Machine-learning estimates, not calculations

* zinc-blende gallium arsenide, Co in an interstitial position neighboring Si on the Ga site: ML-estimated DFT-HSE06 (remark: shallow levels aren't counted) transition level below conduction band (+2/0) 0.09 eV
* c-boron arsenide, As vacancy defect neighboring Hf on the B site: ML-DFT-HSE06 (remark: shallow levels aren't counted) transition level below conduction band (+2/+1) 1.78 eV
* monoclinic gallium oxide, Ga self-interstitial neighboring the Ga self-interstitial: surrogate DFT-HSE06 (remark: shallow levels aren't counted) transition level below conduction band (+4/+2) 1.1 eV
* wurtzite GaN (space group P63mc), In on Ga's site next to a vacancy of Ga: ML-estimated DFT-HSE06 (remark: shallow levels aren't counted) transition level below conduction band (0/-1) 1.81 eV